# Estimates from a network trained on simulations for possibly hypothetical materials (not calculations)

Task: estimate the ML-r²SCAN result for the RbMgIBr2(211) surface in P4/mmm, no. 123.
Answer: ionization energy 6.50 eV